At the ML-r²SCAN+rVV10 level, Pm-3n Mo3Ga(100) on Fddd TiGe2(010) shows a contact potential of -0.44 eV.

According to ML-r²SCAN, Ca₂ScAl₃Ir₆ (space group P3̄m1, No. 164) has a volume of 16.9 Å³/atom.

At the ML-r²SCAN level, a neutral Sn vacancy in K2Sc2SnO6 (space group C2/m) (Sn-rich) shows a change of net moment of 0.46 μB.

According to ML-r²SCAN, Th6BS5 (space group C2/m) has a reflectance (650 nm) of 51.0 %.

At the ML-r²SCAN level, ordered Rb₃.₅Li₀.₅Cu₃F₁₀ (space group P1̄, No. 2) (300 K) shows a lattice thermal diffusivity of 0.384 mm²/s.

At the ML-r²SCAN level, SrSO₃ (space group P2₁, No. 4) shows a predicted gap slope with log volume of 0.27 eV.

According to ML-r²SCAN+rVV10 shifted to the HSE06 gap, Cs₂PtSe₂ (space group Immm, No. 71) has a birefringence at long wavelengths of 0.59.

At the ML-r²SCAN+rVV10 and r²SCAN level, ordered Mg₀.₇₅Cd₀.₂₅Se (space group P4̄3m, No. 215) shows a largest shear d of 9.7 pC/N.

At the ML-r²SCAN+rVV10 level, MgCu₂Sb₂ (space group Immm, No. 71) shows a mean interband ε2 from 800 to 2500 nm of 25.0.

At the ML-r²SCAN shifted to the HSE06 gap level, Ba₂Cu₂AlF₁₂ (space group P1̄, No. 2) shows an onset of direct absorption at 10 per μm of 1.25 eV.

According to ML-r²SCAN+rVV10, a film of Ce(001) on HfN(001) (remark: this method failed a lab check) has a contact angle of 41 degrees.

According to ML-r²SCAN, HfNi12Zn3 (space group P4/mmm) has a cohesive energy with spin-orbit coupling of 4.30 eV/atom.

According to ML-r²SCAN, ScMgAgSn (space group Pm, No. 6) has a rms Fermi velocity of 5.69 ×10⁵ m/s.

At the ML-r²SCAN+rVV10 level, amorphous 73.1GeO₂–17.3WO₃–8.1TiO₂–1.5Bi₂O₃ (mol%) (remark: a learned potential made the glass) shows a mean bond length of 1.795 Å.

According to ML-r²SCAN, ordered MgSnSb₁.₅P₀.₅ (space group C2, No. 5) (300 K) has a lattice thermal conductivity of 7.2 W/(m K).

According to ML-r²SCAN+rVV10, cubic ZrC(100) on orthorhombic Ru₄Si₃(001) has a contact potential of -0.54 eV.